Machine-learning estimates, not calculations

compound, functional, remark, W_sep [J/m^2]
indium germanate (010) with a SmRh(111) overlayer, estimated r²SCAN+rVV10, this method failed a lab check: work of separation, 3.2
silicon carbide (110) (F-43m) with a dititanium nitride (210) overlayer, estimated r²SCAN+rVV10, this method failed a lab check: work of separation, 3.9